The room-temperature ML-estimated transverse sound velocity for Cs0.99Rb0.01O1.87 is approximately 1.35 km s⁻¹.